These calculated values have been blurred a little, so none is exact

[approximate HSE06] α-quartz SiO2, nearest-neighbor pair of interstitial sodium and substitutional magnesium on the silicon sublattice (remark: the host may rearrange around Mg_Si–Na_i(-3); Mg_Si–Na_i(-3) may not be converged; at or just beyond a band edge in HSE06): (-1/-3) level measured from the valence band maximum = 8.47 eV
[approximate r2SCAN] SiGe, H in interstitial configuration [-1], ordered zinc-blende: long-range migration barrier (in all three dimensions) = 1 eV
[approximate HSE06] monoclinic HfO2, Ca at a site normally held by Hf in the first coordination shell of the S-on-O substitution (remark: the host may rearrange around Ca_Hf(0)): binding energy, neutral complex from neutral partners = 3.45 eV
[approximate HSE06] Hf0.5Zr0.5O2 in hafnia's polar orthorhombic form, with Hf and Zr in alternate (001) planes, complex of substitutional gallium on the hafnium sublattice and substitutional yttrium on the hafnium sublattice (remark: the host may rearrange around Ga_Hf–Y_Hf(+2); the host may rearrange around Ga_Hf–Y_Hf(+1)): ε(+2/+1) − E_V = 0.82 eV
[approximate HSE06] alpha-Al2O3 (R-3c), calcium replacing an aluminum atom next to a missing aluminum atom (remark: Ca_Al–v_Al(0) can rearrange into a lower defect; Ca_Al–v_Al can rearrange into a lower defect; the host may rearrange around v_Al(+1); v_Al can rearrange into a lower defect): binding energy of the complex formed via Ca_Al(-1) + v_Al(+1) → Ca_Al–v_Al(0) = 1.28 eV
[approximate HSE06] ZB InP, Zn substituting for In with Zn on the In sublattice as its nearest neighbour (remark: the host may rearrange around Zn_In–Zn_In(0)): binding energy for all-neutral constituents = 0.16 eV
[approximate r2SCAN] ZrO2, 0 state of Pd atom at an interstitial site, monoclinic: diffusion barrier (within the (1 0 0) plane) = 2.24 eV
[approximate HSE06] hexagonal GaN, interstitial N: transition level below conduction band (+2/+1) = 3.16 eV
[approximate HSE06] wurtzite AlN, Mg at a site normally held by Al and the Ge-on-Al substitution on neighbouring sites: equilibrium binding energy at mid-gap = 0.81 eV